ML-r²SCAN gives K in Au at 600 K a GB segregation free energy of -0.96 eV.
ML-r²SCAN predicts that copper containing dissolved phosphorus at 650 kelvin has a GB segregation free energy of -0.85 eV.
ML-r²SCAN predicts that platinum containing dissolved tungsten at 650 kelvin has a GB segregation free energy of -0.03 eV.
ML-r²SCAN gives aluminum containing dissolved iodine at 850 kelvin a GB segregation free energy of -1.76 eV.
ML-r²SCAN predicts that copper containing dissolved beryllium at 750 kelvin has a GB segregation free energy of -0.40 eV.
ML-r²SCAN gives tantalum containing dissolved chlorine at 450 kelvin a GB segregation free energy of -1.93 eV.
ML-r²SCAN gives palladium containing dissolved lanthanum at 600 kelvin a GB segregation free energy of -0.94 eV.
ML-r²SCAN gives platinum containing dissolved lanthanum at 700 kelvin a GB segregation free energy of -1.38 eV.